# Values estimated by a neural network for known or invented materials (not first-principles results)

monoclinic Ag2Y2SiS6 [No. 4] | ML-r2SCAN+rVV10 | average lattice thermal conductivity κL at 300 K without isotope scattering (Boltzmann transport equation, r2SCAN) 0.7 W/(m K)
a-La–Si–B–O (17.3 at.% La, 12 at.% Si, 8.3 at.% B and 62.4 at.% O) | ML-r2SCAN with HSE06's shift (remark: a learned potential made the glass; this method failed a lab check) | predicted Tauc bandgap Eg 6.2 eV